| Formula | Space group | System | Functional | Remark | Result |
|---|---|---|---|---|---|
| Ga3La on amorphous ZrO2 | - | - | ML-r2SCAN | a learned potential made the glass; this method failed a lab check | EWF 3.6 eV |
| RuTa on amorphous Al2O3 | - | - | ML-r2SCAN | a learned potential made the glass; this method failed a lab check | EWF 4.0 eV |
| triclinic Mo3Li2S4 | P1 | neutral missing S atom, S-rich | ML-r2SCANh | - | defect formation enthalpy ΔHf 3.8 eV |
| rhombohedral GaCu2Ba (10-17) surface | R-3m | - | ML-PBEsol | - | γ_surf 0.9 J/m2 |
| orthorhombic Pb2OClF (111) on an orthorhombic Ag2GeO3 (001) substrate | - | - | ML-r2SCAN+rVV10 | this method failed a lab check | ideal work of separation 1.0 J/m2 |
| monoclinic zinc pyroarsenate | C2/c | substitutional Sb impurity at the O site | ML-r2SCAN with HSE06 band edges | further charges may be stable | (+/0) CTL above the VBM 2.7 eV |
| tetragonal AlCdMgLiTe4 | I-4 | - | ML-HSE06+D3 | - | ΔEf -0.8 eV per atom |
| amorphous Hf0.58La0.31Zr0.11O1.85 | - | - | ML-r2SCAN with HSE06's shift | a learned potential made the glass; this method failed a lab check | predicted optical gap E_opt from Tauc extrapolation 5.4 eV |
| tetragonal Sr2NaSbTe (110) surface | P4/nmm | - | ML-r2SCAN+rVV10 | - | ionization potential (IP) 3.5 eV |
| PbCoF5 | P212121 | (001) surface | ML-r2SCAN+U | - | γ_surf 0.3 J/m2 |
| tetragonal BeHg4Se5 | I-4 | Hg-on-Se antisite, in the growth that favours it most | ML-r2SCAN+rVV10 with HSE06 band edges | further charges may be stable | ΔHf (EF = E_VBM + Eg/2) 0.4 eV |
| marcasite-type CuSe2 (010) on a perovskite KMgH3 (100) substrate | - | - | ML-r2SCAN+rVV10 | this method failed a lab check | ideal work of separation 0.5 J/m2 |
| monoclinic Zn2CaSrAs3 | C2/m | - | ML-r2SCAN | - | predicted energy band gap 0.4 eV |
| TaMoN/Si (111) | - | - | ML-r2SCAN with HSE06 band edges | this method failed a lab check | Schottky barrier to the conduction band 0.5 eV |
| a-Ho2O3/1L WS2 heterojunction | - | - | ML-r2SCAN with hybrid band edges | a learned potential made the glass; this method failed a lab check; 4f levels left out | CBO (insulator relative to the semiconductor) 2.9 eV |
| monoclinic Ga2Ag2Te3S | C2 | - | ML-r2SCAN and r2SCAN+rVV10 | - | optical dielectric constant 9 |
| β-Al0.75In0.5Ga0.75O3–β-Ga0.5Al1.5O3 heterointerface, coherently strained to (010)-oriented β-Ga2O3 | - | - | an ML model of a dielectric-dependent hybrid + SOC | this method failed a lab check | valence band offset (first layer relative to the second layer) 0.2 eV |
| monoclinic MoBa3O6 | P21/c | substitutional Nb impurity at the Mo site | ML-r2SCAN with HSE06 band edges | further charges may be stable | (0/-) CTL above the VBM 1.1 eV |
| TlHg2O3 | Pmmn | - | ML-HSE06 | - | predicted energy band gap 0.6 eV |
| amorphous Si22Ge16As2Te60 | - | - | an ML model of a learned potential | - | specific mass 4.6 g/cm3 |
| amorphous S0.83Ga0.17 | - | - | ML-r2SCAN+D3 | a learned potential made the glass | form. energy -0.2 eV per atom |
| ScZrTa3WC4 | R3m | (11-23) surface | ML-r2SCAN | - | meta-GGA (r2SCAN) adsorption energy for *H -1.4 eV |
| KVO3 | P212121 | (110) surface, from the bulk band edges | ML-HSE06 | - | ionization potential (IP) 8.2 eV |
| monoclinic NiBa2 | C2/m | Ba/Ni site exchange, charge: 0 | ML-r2SCAN | - | total energy change on exchanging the positions of two nearby atoms 2.9 eV |
| monoclinic Be2In5Sc4 | P2/m | - | ML-r2SCAN | - | bare plasma frequency ωpl 3.6 eV |
| Ag alloyed with Sn (T = 700 K) | - | - | ML-r2SCAN | - | ΔG_seg (bulk → GB) -0.1 eV |
| tetragonal AmFe2RaO5 | P4/nmm | at 300 K | ML-r2SCAN | - | phonon thermal conductivity of the isotopically pure crystal 4 W/(m·K) |
| orthorhombic Zn4CdTe4S | Imm2 | substitutional Cl impurity at the S site | ML-r2SCAN+rVV10 with HSE06 band edges | further charges may be stable | (0/-) CTL above the VBM 1.8 eV |
| TaSbO4 | Pnna | Cl on O's site | an ML model of the study of a defect (r2SCAN, against HSE06's band edges) | further charges may be stable | defect formation energy at mid-gap under the most favorable growth conditions 1.4 eV |
| orthorhombic Pd2CaSr | Amm2 | - | ML-r2SCAN | - | ΔEf -0.6 eV per atom |
| a-Al2O3 covered by NiSi3, interfacial oxygen 4.5 nm⁻² | - | - | ML-r2SCAN | a learned potential made the glass; this method failed a lab check | EWF 4.2 eV |
| cubic YH2 (110) on a cubic BaSe (100) substrate | - | - | ML-r2SCAN+rVV10 | this method failed a lab check | ideal work of separation 0.6 J/m2 |